Estimated by a model fitted to DFT

surrogate r2SCAN+rVV10 predicts that P63/mcm Zr5Si3(10-10) on Fm-3m KBr(110) (remark: this method failed a lab check: work of separation) has a work of interfacial separation of 0.8 J/m².
surrogate r2SCAN+rVV10 gives the bcc Mo (111)/hexagonal HfB₂ (101̄1) interface a work of interfacial separation of 3.9 J/m².
surrogate r2SCAN+rVV10 predicts that Pnma Pt2Ge3(100) on Pm-3n V3Sb(111) has a work of interfacial separation of 4 J/m².
surrogate r2SCAN+rVV10 predicts that the interface between Ta (110) and β-NaFeO2-type MgSiN₂ (100) (remark: this method failed its lab check) has a work of separation (WoS) of 2.7 J/m².
surrogate r2SCAN+rVV10 gives the cubic NbO (110)/orthorhombic Rh₂S₃ (010) interface (remark: this method failed a lab check: work of separation) a work of interfacial separation of 3.3 J/m².
surrogate r2SCAN+rVV10 predicts that the trigonal ZrTe₂ (0001)/cubic GaAs (111)B interface (remark: this method failed a lab check: work of separation) has a work of interfacial separation of 0.4 J/m².
surrogate r2SCAN+rVV10 predicts that the cubic ZrIr₃ (110)/orthorhombic CaZrO₃ (100) interface (remark: this method failed a lab check: work of separation) has a work of interfacial separation of 2.4 J/m².
surrogate r2SCAN+rVV10 predicts that the fcc Cu (111)/AuCu3-type TmIn₃ (111) interface has a work of interfacial separation of 2.4 J/m².